## Sr2Cu3Ag8Al6 (space group R-3m)
ML-DFT-r2SCAN results
ρ(300 K): 18.5 μΩ·cm

## monolayer PdS2 on Ir(110)
ML-r2SCAN+rVV10 with HSE06 band edges results
remark: this method failed a lab check
electron Schottky barrier: 0.84 eV

## strontium oxyorthosilicate (space group P4/nmm), point defect La_Sr
ML-DFT-HSE06 results
remark: further charges may be stable
(+/0) level relative to the valence band maximum: 5.02 eV

## Ca3MgSn2 (space group Ibam)
ML-DFT-r2SCAN results
E_form: -0.65 eV atom⁻¹

## Re3TcF20 (space group P4122)
ML-r2SCAN+rVV10 results
conduction-band effective mass: 44 m_0

## VSbS5 (space group C2/c), calculated at 300 K
ML-DFT-r2SCAN results
phonon thermal conductivity of the isotopically pure crystal: 1.67 W/m-K

## Fe4CuAl5 (space group P4/mmm)
ML-DFT-PBEsol results
ρ(300 K): 25.0 μΩ·cm

## PbTi0.75Hf0.25O3/Ba0.5Pb0.5Zr0.75Ge0.25O3 on a (001) LaSc0.5In0.5O3 substrate
an ML model of a dielectric-dependent hybrid + spin-orbit coupling results
remark: this method failed a lab check
VBO (PbHf0.25Ti0.75O3 − Ba0.5Pb0.5Zr0.75Ge0.25O3): 0.38 eV

## SrPdCl2F4 (space group P-31c)
ML-r2SCAN+rVV10 results
estimated band gap Eg: 1.83 eV

## glassy Sn0.64Zn0.22W0.14O1.92
ML-r2SCAN+rVV10 results
remark: a learned potential made the glass
formation energy relative to the pure elements: -1.80 eV atom⁻¹

## ZnMgSeS (space group R3m)
ML-DFT-r2SCAN results
average LTC at 300 K excluding isotope scattering, from r2SCAN Boltzmann transport calculations: 17.5 W/m-K

## VB4Te9Rh3Se3 (space group P-1)
ML-r2SCAN+U results
bulk modulus B: 41.5 GPa

## CaW6O12 (space group R-3), (0001) surface
ML-DFT-r2SCAN results
ionization energy: 4.51 eV

## MnRh2O4 (space group P2/m), (11-3) slab
ML-r2SCAN+U results
surface energy γ: 1.23 J/m^2

## Mg4HfN4 (space group P-1)
ML-DFT-r2SCAN results
remark: without LO-TO splitting
top zone-centre optical mode: 762 cm-1

## Im-3m Cr(111) on R-3m RbErS2(0001)
ML-r2SCAN+rVV10 with HSE06 band edges results
remark: this method failed a lab check; 4f levels left out
electron Schottky barrier: 2.97 eV